A fitted model's guesses for real and hypothetical materials (not first-principles results):

When a (0001)-oriented surface of Ag₂MgS₂ (R3̄m, #166) is calculated with ML-DFT (r2SCAN), the valence band maximum below the vacuum level is 5.01 eV.
When a (010)-oriented surface of Au₂O₅Si (P1̄, #2) is calculated with ML-DFT (r2SCAN), the valence band maximum below the vacuum level is 7.24 eV.
When a (101)-oriented surface of As₂O₈RaSn (C2/m, #12) is calculated with ML-DFT (r2SCAN), the valence band maximum below the vacuum level is 7.34 eV.
When a (100)-oriented surface of Ge₂MgP₄Ra (I4̄, #82) is calculated with ML-r²SCAN+rVV10, the valence band maximum below the vacuum level is 4.65 eV.